Surrogate-model predictions

2H-WS2 [P63/mmc], Mg on W's site next to interstitial Co by ML-HSE06 → binding energy (positive if bound) for (Mg_W-Co_i)²⁻ formed from Mg_W³⁻ + Co_i⁺ 1.75 eV
4H-SiC, Ta atom occupying a Si lattice site complexed with a B atom occupying a C lattice site by surrogate HSE06 (remark: shallow levels aren't counted) → (+/0) CTL above the VBM 0.17 eV
monoclinic HfO2, interstitial Pd diffusion, net charge 0 by ML-r2SCAN → migration barrier 2.24 eV
zircon (ZrSiO4), Na atom occupying a Zr lattice site complexed with a Cl atom occupying an O lattice site by estimated HSE06 → binding energy (positive if bound) for neutral defects 6.61 eV
MgO (magnesium oxide), N atom occupying an O lattice site complexed with a Ga atom occupying an O lattice site by ML-estimated HSE06 (remark: shallow levels aren't counted) → (5+/4+) CTL above the VBM 0.18 eV
beta-Si3N4 [P63/m], Be interstitial complexed with a Se atom occupying a N lattice site by ML-estimated HSE06 (remark: shallow levels aren't counted) → (3+/+) CTL above the VBM 2.43 eV
corundum (Al2O3), Si atom occupying an O lattice site complexed with a Li atom occupying an Al lattice site by ML-estimated HSE06 → binding energy (positive if bound) for Fermi level at the valence band maximum 3.75 eV
α-quartz SiO2, Li interstitial complexed with a P atom occupying a Si lattice site by ML-predicted HSE06 → binding energy (positive if bound) for (P_Si-Li_i)²⁺ formed from P_Si⁺ + Li_i⁺ -1.33 eV